Output of a DFT surrogate for real and hypothetical materials

Within ML-DFT (r2SCAN), Zr4CoN (space group P4/mcc) is found to have a solar absorptance αs (opaque) of 41 %.
Within ML-DFT (r2SCAN), rhombohedral AuHf₄Pt₂ (space group R-3m) is found to have a solar absorptance αs (opaque) of 45 %.
rhombohedral Au₄Ba₂MgSn₃ (space group R3m) was studied in ML-DFT (r2SCAN), where its solar absorptance αs (opaque) equals 43 %.
Within ML-DFT (r2SCAN), tetragonal MnTaTiZn (space group P4mm) is found to have a solar absorptance αs (opaque) of 44 %.
Within ML-DFT (r2SCAN), BaCa4MnSe12 (space group Immm) is found to have a solar absorptance αs (opaque) of 64 %.
Within ML-DFT (r2SCAN), monoclinic Ag₄La (space group P2₁) is found to have a solar absorptance αs (opaque) of 37 %.
Within ML-DFT (r2SCAN), tetragonal Al₄Fe₃Li (space group I4/mmm) is found to have a solar absorptance αs (opaque) of 46 %.
Within ML-DFT (r2SCAN), orthorhombic Al₃Fe₂HfPd₃ (space group Amm2) is found to have a solar absorptance αs (opaque) of 42 %.
Within ML-DFT (r2SCAN), monoclinic Ag₁₂Au₁₅Ca₂Zn₆ (space group C2/m) is found to have a solar absorptance αs (opaque) of 20 %.
Al3HgRu2 (space group P4/mmm) was studied in ML-DFT (r2SCAN), where its solar absorptance αs (opaque) equals 45 %.
Within ML-DFT (r2SCAN), orthorhombic AgAu₂Dy₃InMg₂ (space group Amm2) is found to have a solar absorptance αs (opaque) of 38 %.
orthorhombic Ru₆VW (space group Cmmm) was studied in ML-DFT (r2SCAN), where its solar absorptance αs (opaque) equals 29 %.
Within ML-r2SCAN+rVV10, orthorhombic Ag₁₅Bi₈Sb₁₂Sc₅Sr₁₀ (space group Fmm2) is found to have a solar absorptance αs (opaque) of 54 %.
cubic SbSc₇ (space group Fm-3m) was studied in ML-DFT (r2SCAN), where its solar absorptance αs (opaque) equals 43 %.
Within ML-DFT (r2SCAN), orthorhombic Fe₂Gd₃Ru₂Sc₃Sn₂ (space group Pmm2) is found to have a solar absorptance αs (opaque) of 46 %.
monoclinic Fe₄Mn₃V (space group P2₁/m) was studied in ML-DFT (r2SCAN), where its solar absorptance αs (opaque) equals 41 %.
tetragonal AlFe₂Zn (space group P4/mmm) was studied in ML-DFT (r2SCAN), where its solar absorptance αs (opaque) equals 42 %.
Mg8Ag6Al (space group R-3) was studied in ML-DFT (r2SCAN), where its solar absorptance αs (opaque) equals 26 %.
Within ML-r2SCAN+rVV10, orthorhombic OZn₂ (space group Cmm2) is found to have a solar absorptance αs (opaque) of 59 %.
tetragonal GaIn₄Sn₃Sr₂ (space group P-4m2) was studied in ML-DFT (r2SCAN), where its solar absorptance αs (opaque) equals 36 %.
Within ML-DFT (r2SCAN), Pd7Cu4Zn (space group C2/m) is found to have a solar absorptance αs (opaque) of 34 %.
Within ML-DFT (r2SCAN), tetragonal EuMo₆V (space group P4/mmm) is found to have a solar absorptance αs (opaque) of 34 %.
Within ML-DFT (r2SCAN), monoclinic Ag₃Au₄Bi₃Ca₄Ga₂ (space group P2/m) is found to have a solar absorptance αs (opaque) of 43 %.
Within ML-DFT (r2SCAN), tetragonal La₂Pt₃Si₅ (space group P4₂/nnm) is found to have a solar absorptance αs (opaque) of 46 %.